{"compound": "I-42m Ag2BaGeS4(100) on P-3m1 Er2O2Se(01-11)", "method": "ML-r²SCAN+rVV10 with HSE06 band edges", "remark": "4f levels left out", "valence band step from the substrate to the film [eV]": 0.26}
{"compound": "Si(110) on Gd3Ga5O12(110)", "method": "ML-r²SCAN+rVV10 with HSE06 band edges", "remark": "4f levels left out", "valence band step from the substrate to the film [eV]": 3.55}
{"compound": "CaF2(110) on Hf2N2S(0001)", "method": "ML-r²SCAN+rVV10 with HSE06 band edges", "valence band step from the substrate to the film [eV]": -5.06}
{"compound": "MgSc2S4(110) on tetragonal BaTiO3(100)", "method": "ML-r²SCAN+rVV10 with HSE06 band edges", "valence band step from the substrate to the film [eV]": 1.41}
{"compound": "BaGeO3(001) on Ba3SiO5(112)", "method": "ML-r²SCAN+rVV10 with HSE06 band edges", "valence band step from the substrate to the film [eV]": -2.46}
{"compound": "SrTe(100) on hexagonal ZnS(10-10) [4H polytype]", "method": "ML-r²SCAN+rVV10 with HSE06 band edges", "valence band step from the substrate to the film [eV]": 1.03}
{"compound": "SrWO4(101) on BaPdS2(110)", "method": "ML-r²SCAN+rVV10 with HSE06 band edges", "valence band step from the substrate to the film [eV]": -3.08}
{"compound": "R-3c LaAlO3(10-14) on Immm Li2PdO2(001)", "method": "ML-r²SCAN+rVV10 with HSE06 band edges", "valence band step from the substrate to the film [eV]": -1.42}
{"compound": "Immm Sr2PdO3(001) on F-43m BeTe(110)", "method": "ML-r²SCAN+rVV10 with HSE06 band edges", "valence band step from the substrate to the film [eV]": 0.75}
{"compound": "BaO(100) on Cu2CdSnTe4(101)", "method": "ML-r²SCAN+rVV10 with HSE06 band edges", "valence band step from the substrate to the film [eV]": -1.10}
{"compound": "I4/mmm Ba4Sb2O(101) on I4/mmm SrO2(001)", "method": "ML-r²SCAN+rVV10 with HSE06 band edges", "valence band step from the substrate to the film [eV]": 3.20}
{"compound": "Rb2O(100) on Cu2CdGeS4(010)", "method": "ML-r²SCAN+rVV10 with HSE06 band edges", "valence band step from the substrate to the film [eV]": 1.02}
{"compound": "SiO2(101) (I-42d) on CaCN2(11-20)", "method": "ML-r²SCAN+rVV10 with HSE06 band edges", "valence band step from the substrate to the film [eV]": -2.86}
{"compound": "Bi4Si3O12(100) on tetragonal BaTiO3(110)", "method": "ML-r²SCAN+rVV10 with HSE06 band edges", "valence band step from the substrate to the film [eV]": -0.13}
{"compound": "ZnGeN2(010) on Ba3SiO5(001)", "method": "ML-r²SCAN+rVV10 with HSE06 band edges", "valence band step from the substrate to the film [eV]": -0.48}
{"compound": "P-3m1 Ag2BaS2(0001) on Pnma SrCO3(101)", "method": "ML-r²SCAN+rVV10 with HSE06 band edges", "valence band step from the substrate to the film [eV]": 1.95}